These calculated values have been blurred a little, so none is exact

{"formula": "β-Ga2O3", "sg": "C2/m", "case": "nearest-neighbour configuration of substitutional N on the O site and substitutional Fe on the Ga site", "xc": "approximate HSE06", "pair binding energy for a Fermi level at mid-gap [eV]": -0.13}
{"formula": "Cu2O", "sg": "Pn-3m", "case": "Ni interstitial in charge state +1, cuprite, unpaired electrons: 1", "xc": "approximate r2SCAN", "hopping barrier for long-range diffusion (in all three dimensions) [eV]": 0.64}